Machine-learning estimates, not calculations

Calculations on Fm-3m Cu(111) on R-3m NiCl2(0001) with estimated r²SCAN+rVV10 (remark: this method failed a lab check: work of separation) yield an interfacial work of separation of 0.37 J/m2.
With estimated r²SCAN+rVV10, we obtain for Nb3Au(110) [Pm-3n] on YZn(110) [Pm-3m] an interfacial work of separation of 3.42 J/m2.
Calculations on Ag2F(10-10) [P-3m1] on Ti2C(110) [Fd-3m] with estimated r²SCAN+rVV10 yield an interfacial work of separation of 3.93 J/m2.
With estimated r²SCAN+rVV10, we obtain for Pm-3m FeRh(100) on Pm-3m TiRu(100) an interfacial work of separation of 5.48 J/m2.
Calculations on Ir(001) on Ta2O5(111) (B-type pentoxide structure) with estimated r²SCAN+rVV10 (remark: this method failed a lab check: a work of adhesion's change between two substrates) yield an interfacial work of separation of 1.39 J/m2.
Calculations on VB(010) [Cmcm] on BiAlO3(11-20) [R3c] with estimated r²SCAN+rVV10 (remark: this method failed a lab check: work of separation) yield an interfacial work of separation of 3.52 J/m2.
With estimated r²SCAN+rVV10, we obtain for LiGa(110) [Fd-3m] on V3Sb(110) [Pm-3n] an interfacial work of separation of 3.27 J/m2.
With estimated r²SCAN+rVV10, we obtain for P63/mcm Hf5Ge3(10-10) on Fm-3m LaN(100) (remark: this method failed a lab check: work of separation) an interfacial work of separation of 2.73 J/m2.